Rough figures, taken from calculations and perturbed at random

A nearest-neighbor pair of interstitial H and P in place of one Si atom in zircon, ZrSiO4 was studied in approximate HSE06, where its (+2/0) level measured from the valence band maximum equals 4.1 eV.
Within approximate HSE06, the Mg_Al-N_O complex in θ-Al2O3 is found to have a (+1/0) level measured from the valence band maximum of 1.22 eV.
A S atom occupying a P site next to the In vacancy in zinc-blende InP was studied in approximate HSE06 (remark: S_P–v_In can rearrange into a lower defect), where its (0/-1) level measured from the valence band maximum equals -0.14 eV.
A nearest-neighbor pair of a Mg atom occupying a Si site and Al substituting for Si in 4H-SiC was studied in approximate HSE06, where its 0/-1 level, VBM-referenced equals 0.67 eV.
A complex of substitutional La on the Ca sublattice and a vacancy on the F site in alpha-CaF2 was studied in approximate HSE06, where its transition level above valence band (-1/-2) equals 9.26 eV.
La on Zr's site in Hf0.5Zr0.5O2 in hafnia's polar orthorhombic form, with Hf and Zr in alternate (001) planes was studied in approximate HSE06, where its 0/-1 thermodynamic level (from VBM) equals 0.75 eV.
Within approximate HSE06, a vacancy on the Ga site beside substitutional S on the O sublattice in β-Ga2O3 (space group C2/m) (remark: S_O–v_Ga can rearrange into a lower defect) is found to have a transition level above valence band (0/-1) of 3.46 eV.
A complex of substitutional Zn on the Ga site and Be at a site normally held by Ga at nearest-neighbour separation in wurtzite GaN (space group P63mc) was studied in approximate HSE06 (remark: the host may rearrange around Be_Ga–Zn_Ga(+1)), where its transition level above valence band (+1/-1) equals 0.77 eV.